| Compound | Symmetry | Case | Theory | Volumetric heat capacity at constant volume [MJ/(m³ K)] |
|---|---|---|---|---|
| Sc4Ta2PbO12 | P42/mnm | calculated at 300 K | ML-DFT (r2SCAN) | 2.59 |